Surrogate-model predictions

RhSi(110) covered by YbSi₂(112̄1); ML-r2SCAN+rVV10; ideal work of separation (W_sep) 2.4 J m⁻²
TiS₂(0001) covered by ZrNi₃(0001); ML-r2SCAN+rVV10 (remark: this method failed a lab check: work of separation); ideal work of separation (W_sep) 2.1 J m⁻²